Properties predicted by machine learning for materials that may not exist (not simulated directly)

We ran an ML model of the study of a defect (r2SCAN, against HSE06's band edges, with one trapped carrier's self-interaction removed) on C substituting for Si (CSi) in trigonal SiO2 (P3_221) (remark: further charges may be stable) and found that its formation energy of the defect with the Fermi level at mid-gap, under growth conditions that favour it is 2.21 eV.